Calculated results with some random noise added

m-hafnium oxide, W(Hf)–La(Hf) complex by approximate HSE06 -> E_b (La(Hf)× + W(Hf)•• → (La(Hf)–W(Hf))••, positive = bound) 0.23 eV